Estimated by a model fitted to DFT

Cmcm Fe3Al2Si4(010) on Im-3m V(110) | ML-r2SCAN+rVV10 | interfacial work of separation 3.8 J/m²
TaGe₂(10-10)/CuAu(001) junction | ML-r2SCAN+rVV10 | interfacial work of separation 3.2 J/m²